Crystal, Space group, Theory, Result
Sr3Cu5F16 (711) surface, No. 15, ML-r2SCAN+rVV10, ionization energy 6.57 eV
Ibam Na3AgO2(110) on P-3m1 CaMg2As2(0001), -, ML-r2SCAN+rVV10 with HSE06 band edges, valence offset (film less substrate) -1.26 eV